Estimated by a model fitted to DFT

| compound | method | remark | result |
|---|---|---|---|
| CaMg2N2(0001) grown on Sr3SiO5(101) | ML-estimated r²SCAN+rVV10 | - | work per unit area to separate the interface into two free surfaces 1.31 J m-2 |
| P21/m Nb2Se3(10-1) on I-43d Sc4C3(110) | ML-estimated r²SCAN+rVV10 | this method failed a lab check: work of separation | work per unit area to separate the interface into two free surfaces 1.99 J m-2 |
| P63/mmc Dy(10-10) on P6/mmm TaB2(10-12) | ML-estimated r²SCAN+rVV10 | - | work per unit area to separate the interface into two free surfaces 3.87 J m-2 |
| NbSe2(0001) grown on Ti5Si3(10-10) | ML-estimated r²SCAN+rVV10 | - | work per unit area to separate the interface into two free surfaces 2.82 J m-2 |
| TaB(001) grown on Ag2F(10-10) | ML-estimated r²SCAN+rVV10 | - | work per unit area to separate the interface into two free surfaces 3.08 J m-2 |
| Ag2BaS2(0001) grown on Bi2Te3(0001) | ML-estimated r²SCAN+rVV10 | - | work per unit area to separate the interface into two free surfaces 0.54 J m-2 |
| Rb2Te(111) grown on KCuO2(010) | ML-estimated r²SCAN+rVV10 | - | work per unit area to separate the interface into two free surfaces 0.47 J m-2 |
| NiAl(110) grown on HfH2(112) | ML-estimated r²SCAN+rVV10 | - | work per unit area to separate the interface into two free surfaces 2.51 J m-2 |
| interface between Pb(001) and Ta2O5(100) (B-type pentoxide structure) | ML-estimated r²SCAN+rVV10 | this method failed a lab check: a work of adhesion's change between two substrates | reversible work per unit area to separate the interface into two free surfaces 0.43 J m-2 |
| PrB6(111) grown on NiSi2(111) | ML-estimated r²SCAN+rVV10 | - | work per unit area to separate the interface into two free surfaces 1.61 J m-2 |
| NbTe4(100) grown on LuTaO4(11-1) | ML-estimated r²SCAN+rVV10 | this method failed a lab check: work of separation | work per unit area to separate the interface into two free surfaces 0.36 J m-2 |
| interface between Al3Sc(111) and TaN-terminated TaN(10−11) (tungsten carbide structure) | ML-estimated r²SCAN+rVV10 | this method has passed no lab check, and failed one on pairs that react | reversible work per unit area to separate the interface into two free surfaces 3.04 J m-2 |